Estimates for ideal, clean interfaces

- scandium dodecaboride (111) (Fm-3m) covered by indium(101) (I4/mmm): ML-estimated r2SCAN+rVV10 work of separation 2.1 J/m²